Estimated by a model fitted to DFT

hexagonal La2O3, extra, interstitial Li atom beside Te at an O site by ML-estimated HSE06 → binding energy in the neutral charge state 0.36 eV
zinc-blende SiGe [F-43m], phosphorus on the germanium site beside a gold atom occupying a germanium site, an ordered alloy by ML-HSE06 → binding energy (positive if they attract) (between neutral defects) 1.22 eV
Hf0.5Zr0.5O2 in hafnia's polar orthorhombic form, with Hf and Zr in alternate (001) planes, complex of Te substituting for O and the La_Hf substitutional defect at nearest-neighbour separation by estimated HSE06 → binding energy, neutral complex from neutral partners 1.64 eV
cubic BN, Y substituting for B and an interstitial H atom on neighbouring sites by estimated HSE06 → E_B (neutral) 0.73 eV
β-Ga2O3, nearest-neighbor pair of interstitial Mn and In on the Ga site by ML-HSE06 → fixed-charge binding energy (q = +3) -0.09 eV
wurtzite ZnO, vacancy of Zn next to interstitial Cu by surrogate HSE06 → binding energy evaluated at the valence band's top 2.14 eV
quartz (SiO2) [P3221], extra, interstitial C atom beside a missing O atom by ML-HSE06 → binding energy (Fermi level at the valence band's top) -2.29 eV
zinc-blende ZnSe, single N atom replacing Se and a single Hf atom replacing Zn on neighbouring sites by ML-predicted HSE06 → binding energy (positive if they attract) (Fermi level at the conduction band's bottom) 0.51 eV
cubic CaF2, complex of Al on the Ca site and In on the Ca site by surrogate HSE06 → binding energy for E_F pinned at the conduction band's bottom 0.25 eV
hafnon, HfSiO4, Br on O's site next to La on Si's site by ML-estimated HSE06 → equilibrium binding energy at mid-gap 1.17 eV
zinc-blende GaAs [F-43m], single Nb atom replacing Ga directly beside the Sn_Ga substitutional defect by surrogate HSE06 → Fermi-level-dependent binding energy at the conduction band's bottom 0.09 eV
wurtzite GaN [P63mc], single Ca atom replacing Ga with a single Cu interstitial as its nearest neighbour by ML-HSE06 → equilibrium binding energy at mid-gap 0.89 eV